Just to confirm, the room-temperature ML-estimated index of refraction of H12Na2O14S2Zn (#14) is 1.5.
Just to confirm, the room-temperature ML-estimated formation enthalpy of Mo3.14Pt0.86 [#194] is -0.11 eV/at..
Just to confirm, the room-temperature ML-estimated formation enthalpy of Sc2Zr is -0.12 eV/at..
Just to confirm, the room-temperature ML-estimated thermal conductivity k of EuNi2P3.98Sb0.02 is 5.1 W/(m K).